Properties predicted by machine learning (not simulated directly)

TaGa3Mo4 (Immm) by ML-r2SCAN -> DOS at EF with SOC 0.51 per eV per atom
CaLaIrNi (Amm2) by ML-r2SCAN -> DOS at EF with SOC 0.27 per eV per atom
SrMg3In (Pnma) by ML-r2SCAN -> DOS at EF with SOC 0.44 per eV per atom
Pr2Y6MnCo3C8 (P3m1) by ML-r2SCAN -> DOS at EF with SOC 0.37 per eV per atom